# Approximate values from a learned model for materials that may not exist (not calculations)

Y₄Cu₃GeRu₈ in No. 20; ML-r²SCAN; bulk modulus: 164 GPa
SrAsO₄ in No. 12, As-on-Sr antisite defect; ML-r2SCAN+rVV10 with HSE06 band edges (remark: further charges may be stable); transition level above valence band (+1/0): 2.56 eV
Cm AlGa3N4(010) [wurtzite (11-20)] on I4/mmm Ba2PbO4(110); ML-r2SCAN+rVV10 with HSE06 band edges; valence offset (film less substrate): 0.83 eV
beta-Ca, Co as a dilute alloying solute; ML-r²SCAN; heat of solution from its element: 1.10 eV